Formula	Space group	Theory	Hole density of states mass [m_e]
tetragonal zinc silver fluoride (ZnAgF4)	I4/mcm	ML-DFT-r2SCAN	21
triclinic erbium copper titanium oxide (Er2CuTi4O12)	P-1	ML-DFT-r2SCAN	8
K5Na3Cl8	R-3m	ML-r²SCAN+rVV10	7
triclinic C10H9Cl2N3Zn	P-1	ML-r²SCAN+rVV10	8
trigonal cesium silver chromium oxide (Cs3AgCr2O8)	P-3m1	ML-DFT-r2SCAN	22
Na3Ni(CO3)(NbO4)	P21/m	ML-r²SCAN+U	9
orthorhombic lutetium yttrium oxide (LuYO3)	Pnma	ML-DFT-r2SCAN	2.9
cubic Rb3Sn2GeH9	F-43m	ML-DFT-r2SCAN	2.0
hexagonal yttrium niobium oxide (YNb7O19)	P-6c2	ML-DFT-r2SCAN	9
CaAlH5	Pbcm	ML-DFT-r2SCAN	1.3
cubic YSiF7	P213	ML-DFT-r2SCAN	29
tetragonal LaTi6Co2Bi3O20	I-4m2	ML-r²SCAN+U+rVV10	7
triclinic Tb2Ti2Nb2Cu3O15	P-1	ML-DFT-r2SCAN	7
tetragonal rubidium beryllium arsenide (RbBe4As3)	P4/mmm	ML-DFT-r2SCAN	1.7
CaAg2Te2Se6	P-1	ML-r²SCAN+rVV10	1.2
tetragonal Na3CuRe2Se2S4	I41/amd	ML-DFT-r2SCAN	3.6
monoclinic CsScAs2S7	C2	ML-r²SCAN+rVV10	3.0
orthorhombic barium calcium vanadium oxide (BaCaV2O7)	Pnma	ML-DFT-r2SCAN	9
orthorhombic CuGaO(AsO4)	Pnma	ML-r²SCAN+U	8
monoclinic barium ruthenium oxide (Ba2RuO4)	P21/c	ML-DFT-r2SCAN	14
monoclinic MgH4C4O4	C2	ML-DFT-r2SCAN	8
Gd6ReO12	R-3	ML-DFT-r2SCAN	11
cubic sodium tin phosphide (Na8SnP4)	Fd-3m	ML-DFT-r2SCAN	7
Na9U3Si4O20F2	P2/m	ML-r²SCAN+U	22